Machine-learning estimates, not calculations

estimated HSE06 predicts that a single Ni atom replacing B and interstitial Cl side by side in cubic BN (remark: shallow levels aren't counted) has a ε(-2/-3) referenced to the valence band edge of 5.78 eV. ML-HSE06 gives interstitial K next to interstitial N in monoclinic HfO2 (remark: shallow levels aren't counted) a 0/-2 thermodynamic level (from VBM) of 3.45 eV. surrogate HSE06 gives interstitial Sn with charge +2 in α-Al2O3 a migration barrier of 2.56 eV. ML-HSE06 predicts that the V_O-Be_i complex in beta-Ga2O3 (C2/m) has an equilibrium binding energy at the conduction band's bottom of 0.51 eV. ML-predicted HSE06 predicts that Si_Ca–V_Ca pair carrying total charge -2 in fluorite CaF2 has a migration enthalpy of 1.61 eV. surrogate HSE06 gives the 1NN complex of the B_C substitutional defect with N at an interstitial site in 4H-SiC (remark: shallow levels aren't counted) an energy of the +1/0 transition below the conduction band bottom of 1.82 eV. ML-HSE06 gives P substituting for S next to Y in place of one Mo atom in 2H-MoS2 (remark: shallow levels aren't counted) a -1/-2 thermodynamic level below the CBM of 0.77 eV. ML-HSE06 gives the nearest-neighbour pair of a vacancy on the N sublattice and a single Mo atom replacing Ga in wurtzite GaN (P63mc) (remark: shallow levels aren't counted) a +4/+3 level relative to the VBM of 0.24 eV. estimated HSE06 gives interstitially diffusing Fe, q = +2 in hafnon, HfSiO4 a long-range migration barrier of 0.6 eV. ML-predicted HSE06 gives Ge on Ga's site next to a vacancy of Ga in zinc-blende GaAs a binding energy (positive if they attract) (Ge_Ga(+1) + v_Ga(-1) → Ge_Ga–v_Ga(0)) of 0.42 eV. ML-predicted HSE06 gives a complex of the Ca-on-Ge substitution and substitutional C on the Ge site at nearest-neighbour separation in zinc-blende SiGe (an ordered alloy) a binding energy (positive if they attract) (Fermi level at the valence band's top) of 0.77 eV. estimated HSE06 predicts that the Ag_B-Ga_As complex in c-BAs has a binding energy (positive if they attract) (between neutral defects) of 1.43 eV. estimated HSE06 predicts that Si migration by the interstitial mechanism in GaP (F-43m) (zinc-blende, charge -2) has an activation energy for migration of 1.02 eV. estimated HSE06 predicts that interstitially diffusing Be, q = +2 in Y3Al5O12 (garnet) has a rate-limiting migration barrier of 0.92 eV. ML-HSE06 gives Ni_Ti–V_Ti pair in charge state +2 in TiO2 (rutile) a migration barrier of 1.99 eV. ML-predicted HSE06 predicts that the As_Hf-V_O pair in Hf0.5Zr0.5O2 in hafnia's polar orthorhombic form, with Hf and Zr in alternate (001) planes has a binding energy of the complex formed via As_Hf(-1) + v_O(+2) → As_Hf–v_O(+1) of 1.6 eV.